Machine-learning estimates, not calculations

{"compound": "Si", "space_group": "Fd-3m", "system": "C interstitial [-2], diamond-cubic", "method": "ML-estimated r2SCAN", "hopping barrier for long-range diffusion [eV]": 0.66}
{"compound": "BeO", "space_group": "P63mc", "system": "Ti_int^+2, wurtzite", "method": "surrogate r2SCAN", "migration barrier [eV]": 1.25}
{"compound": "Au", "system": "Pt_Au with a neighbouring V_Au, fcc", "method": "surrogate r2SCAN", "rate-limiting migration barrier [eV]": 1.15}
{"compound": "In2O3", "system": "Fe on interstitial sites in the 0 charge state, bixbyite", "method": "estimated r2SCAN", "rate-limiting migration barrier [eV]": 0.85}
{"compound": "polar orthorhombic HfO2", "system": "C on interstitial sites carrying total charge +2", "method": "ML-r2SCAN", "migration enthalpy [eV]": 1.08}
{"compound": "Y3Al5O12", "space_group": "Ia-3d", "system": "Cl migration by the vacancy mechanism, garnet, on O's site, paired with a vacancy of O, charge +1", "method": "ML-predicted HSE06", "long-range migration barrier [eV]": 3.48}
{"compound": "rutile GeO2", "system": "+2 state of interstitial Se atoms", "method": "estimated r2SCAN", "migration barrier [eV]": 1.1}
{"compound": "ZnSe", "system": "W on interstitial sites with charge +1, zinc-blende", "method": "estimated r2SCAN", "migration barrier [eV]": 0.96}
{"compound": "θ-Al2O3", "system": "Ni(i) [+1]", "method": "ML-estimated HSE06", "hopping barrier for long-range diffusion [eV]": 0.14}
{"compound": "bixbyite Y2O3", "system": "interstitial W atom in the +3 charge state", "method": "surrogate r2SCAN", "migration barrier [eV]": 2.07}
{"compound": "GaN", "system": "interstitial B atom in charge state -1, wurtzite", "method": "surrogate r2SCAN", "long-range migration barrier [eV]": 1.63}
{"compound": "GaAs", "system": "mobile interstitial Co in the +2 charge state, zinc-blende", "method": "ML-estimated HSE06", "migration barrier [eV]": 0.54}
{"compound": "3C-SiC", "system": "0 state of vacancy-assisted Nb on Si sites (with V_Si)", "method": "estimated r2SCAN", "rate-limiting migration barrier [eV]": 5.02}
{"compound": "litharge-type SnO", "system": "Cr_i, q = +2", "method": "ML-estimated r2SCAN", "activation energy for migration [eV]": 0.73}
{"compound": "CdTe", "space_group": "F-43m", "system": "+3 state of Te-site F with an adjacent Te vacancy, zinc-blende", "method": "estimated r2SCAN", "migration barrier [eV]": 1.15}
{"compound": "Ge", "system": "interstitially diffusing Ag in charge state +2, diamond-cubic", "method": "ML-r2SCAN", "hopping barrier for long-range diffusion [eV]": 0.35}
{"compound": "ZnS", "space_group": "F-43m", "system": "ruthenium migration by the interstitial mechanism, zinc-blende, charge +3", "method": "ML-estimated HSE06", "migration barrier [eV]": 1.29}
{"compound": "CaF2", "space_group": "Fm-3m", "system": "Pt_int in the +2 charge state, fluorite-type", "method": "ML-predicted r2SCAN", "rate-limiting migration barrier [eV]": 2.09}
{"compound": "ZnO", "space_group": "P63mc", "system": "+1 state of Fe on Zn moving with a neighbouring V_Zn, wurtzite", "method": "ML-HSE06", "migration barrier [eV]": 1.68}
{"compound": "AlN", "space_group": "P63mc", "system": "Ar migration by the interstitial mechanism, wurtzite, charge 0", "method": "estimated r2SCAN", "long-range migration barrier [eV]": 1.08}
{"compound": "C", "system": "Mo_C with a neighbouring V_C with charge +1, diamond-cubic", "method": "ML-estimated r2SCAN", "migration energy [eV]": 9.2}
{"compound": "NiSi2", "system": "interstitial H atom, fluorite-type", "method": "estimated r2SCAN", "activation energy for migration [eV]": 0.6}
{"compound": "Pt", "space_group": "Fm-3m", "system": "mobile interstitial He, fcc", "method": "ML-estimated r2SCAN", "migration barrier [eV]": 0.55}
{"compound": "SnO2", "space_group": "P42/mnm", "system": "+1 state of the Cr interstitial, rutile", "method": "surrogate HSE06", "migration barrier [eV]": 0.48}